Estimates for ideal, clean interfaces

With ML-predicted r2SCAN+rVV10, we obtain for P-6m2 ZrTe(10-10) on Im-3m Na(100) a W_sep of 0.66 J/m².
Calculations on CaMg2As2(10-11) (P-3m1) covered by KHoS2(10-14) (R-3m) with ML-predicted r2SCAN+rVV10 yield a W_sep of 0.79 J/m².
Calculations on CdCl2(0001) (R-3m) covered by Pb(111) (Fm-3m) with ML-predicted r2SCAN+rVV10 (remark: this method failed a lab check: work of separation) yield a W_sep of 0.22 J/m².
Calculations on I41md NbP(001) on C2/c BiVO4(010) with ML-predicted r2SCAN+rVV10 (remark: this method failed a lab check: work of separation) yield a W_sep of 2.76 J/m².